Surrogate-model predictions

Formula; Space group; Case; Method; Remark; Result
HfO2; Pca21; Ag_Hf-O_i complex; estimated HSE06; shallow levels aren't counted; -1/-2 level relative to the VBM 1.94 eV
3C-SiC; -; complex of Lu at a site normally held by C and one Mn atom in an interstitial position at nearest-neighbour separation; surrogate HSE06; shallow levels aren't counted; +3/+2 level relative to the VBM 0.36 eV
silicon; -; vacant Si site as a nearest neighbour of Al at a site normally held by Si; estimated HSE06; shallow levels aren't counted; position of the -1/-2 level above the VBM 1.08 eV
β-Si3N4; -; Hf on Si's site next to a vacancy of Si; ML-HSE06; shallow levels aren't counted; (0/-1) level measured from the valence band maximum 1.06 eV
monoclinic ZrO2; P21/c; W substituting for Zr immediately neighbouring the Sc_Zr substitutional defect; surrogate HSE06; shallow levels aren't counted; +1/0 thermodynamic level (from VBM) 3.16 eV
α-Al2O3; -; arsenic atom occupying an oxygen site next to titanium on the aluminum site; ML-HSE06; shallow levels aren't counted; +2/+1 level, VBM-referenced 2.11 eV